formula  symmetry  system  functional  remark  result
Zr2Co3CuAl2  No. 156  -  ML-r2SCAN  -  mean linear thermal expansion at 300 K 9.7 ppm/K
amorphous Ni94Sc6 oxide  -  -  ML-r2SCAN  a learned potential made the glass  formation energy -1.90 eV/atom
(Mn2N2)(Cl2)  No. 166  -  ML-HSE06+D3  -  predicted band gap 1.04 eV
Cs4HF3  Pm-3m  -  ML-r²SCAN+rVV10  without LO-TO splitting  highest zone-center phonon frequency 383 cm⁻¹
CoZn deposited on a-Al2O3  -  -  ML-r2SCAN  a learned potential made the glass; this method failed a lab check  effective work function 3.80 eV
Cr14In7CoNiSe32  P4/mmm  (112) surface  ML-RPBE  -  adsorption energy of O by RPBE 0.49 eV
BaHf0.25Sn0.75O3–SrZrO3 heterointerface, (001) orientation, at the in-plane lattice constant of LaScO3  -  -  an ML model of a dielectric-dependent hybrid+SOC  this method failed a lab check  hole barrier from the first layer into the second -0.05 eV
Bi2MnHfS6  No. 12  -  ML-r²SCAN+rVV10  -  mean electron effective mass 0.58 electron masses
NaCl·2H2O  P21/c  -  ML-r²SCAN+rVV10  -  predicted band gap 5.64 eV
hexagonal MnAs(10-10)/tetragonal CuGaS2(110)  -  -  ML-r²SCAN+rVV10  this method failed a lab check  work of separation 0.84 J/m²
Ba3La3MgTaCo  No. 162  -  ML-r²SCAN+rVV10  -  bulk modulus 20.4 GPa
NaMg3Ta2Be2Al2N9  No. 7  -  ML-r2SCAN  -  bulk modulus 147 GPa
ScO  P63/mmc  Sc migration by the interstitial mechanism, path: the easiest  ML-r²SCAN+rVV10 on a learned potential's paths  -  migration barrier 1.39 eV
amorphous Te11Ge6S83  -  -  ML-r²SCAN+D3  a learned potential made the glass  formation energy 0.02 eV/atom
β-Ga2O3–β-Al0.25Ga1.75O3 heterointerface, (010) orientation, at the in-plane lattice constant of β-Al0.5In0.25Ga1.25O3  -  -  an ML model of a dielectric-dependent hybrid+SOC  this method failed a lab check  electron barrier from the first layer into the second 0.23 eV
SO2 (sulfur(IV) oxide)  No. 26  (110) surface, from the bulk band edges  ML-r²SCAN+rVV10  -  ionization potential 8.16 eV
CeZr2F11  No. 72  -  ML-r²SCAN+U  -  mean electron effective mass 9.7 electron masses
InSn2Br5  No. 140  (114) surface  ML-r²SCAN+rVV10  -  surface energy 0.23 J/m²
Ra2MgO3  No. 70  -  ML-r2SCAN  -  static dielectric constant 25.5
Fe in Ti at 900 K  -  -  ML-r2SCAN  -  free energy of segregation to grain boundaries -0.38 eV
amorphous As34Sb21Se45  -  -  an ML model of a learned potential  -  density 4.78 g/cm³
I4/mmm WSi2(110) on P-3m1 BaMg2P2(0001)  -  -  ML-r²SCAN+rVV10  this method failed a lab check  work of separation 1.47 J/m²
AgTl on amorphous ZrO2  -  -  ML-r2SCAN  a learned potential made the glass  unrelaxed work of separation 0.29 J/m²
crystalline W3Mo deposited on a-ZrO2, with 2 O/nm² at the interface  -  -  ML-r2SCAN  a learned potential made the glass  unrelaxed work of separation 3.18 J/m²